Estimated by a model fitted to DFT

At the ML-HSE06 hybrid DFT level, the complex formed by Ga replacing Al and As replacing Al in theta-Al2O3 (remark: shallow levels aren't counted) shows a (0/2-) CTL above the VBM of 5.78 eV.
According to ML-r2SCAN meta-GGA, Mo migration by the vacancy mechanism in CoSi2 [Fm-3m] (fluorite-type, on Si's site, paired with a vacancy of Si) has a migration barrier of 2.25 eV.
At the surrogate HSE06 hybrid DFT level, migration of the C_O–V_O pair in bixbyite Sc2O3 (-2 charge state) shows a migration barrier of 3 eV.
At the estimated HSE06 hybrid DFT level, Mo interstitial migration in zinc oxide ZnO (+2 charge state) shows a migration barrier of 1.1 eV.
According to ML-estimated HSE06 hybrid DFT, the complex formed by interstitial Cu and As replacing Ga in gallium nitride GaN has a binding energy of the complex for (As_Ga-Cu_i) (q = +3) formed from As_Ga (q = +2) + Cu_i (q = +1) (> 0 is attractive) of -0.82 eV.
According to estimated HSE06 hybrid DFT, the complex formed by Zr replacing Zn and antisite Se on the Zn sublattice in zinc selenide ZnSe has a binding energy of the complex for (Se_Zn-Zr_Zn) (q = -1) formed from Se_Zn (q = -1) + Zr_Zn (q = 0) (> 0 is attractive) of 1.03 eV.
At the estimated HSE06 hybrid DFT level, the complex formed by Sr replacing Hf and Fe replacing Hf in hafnium oxide HfO2 [Pca21, orthorhombic] shows a binding energy of the complex for (Fe_Hf-Sr_Hf) (q = -2) formed from Fe_Hf (q = 0) + Sr_Hf (q = -2) (> 0 is attractive) of 0.46 eV.
According to ML-estimated HSE06 hybrid DFT, the complex formed by Y replacing Si and Sn replacing Si in low quartz (SiO2) (remark: shallow levels aren't counted) has a (0/-) CTL above the VBM of 2.28 eV.
According to ML-predicted HSE06 hybrid DFT, Cd on Be's site next to Mo on Be's site in wurtzite BeO [P63mc] (remark: shallow levels aren't counted) has a (+/0) CTL below the CBM of 4.21 eV.
According to ML-predicted HSE06 hybrid DFT, the complex formed by interstitial H and Ga replacing O in N2 O1 Si2 [Cmc21, orthorhombic] (remark: shallow levels aren't counted) has a (2-/4-) CTL above the VBM of 6.42 eV.
At the estimated HSE06 hybrid DFT level, the complex formed by interstitial Ni and Na replacing Al in rhombohedral perovskite LaAlO3 shows a binding energy of the complex for (Na_Al-Ni_i) (q = +3) formed from Na_Al (q = 0) + Ni_i (q = +3) (> 0 is attractive) of 1.46 eV.
At the ML-predicted HSE06 hybrid DFT level, the complex formed by Y replacing In and Nb replacing In in bixbyite In2O3 [Ia-3, cubic] shows a binding energy of the complex for neutral defects (> 0 is attractive) of 0.13 eV.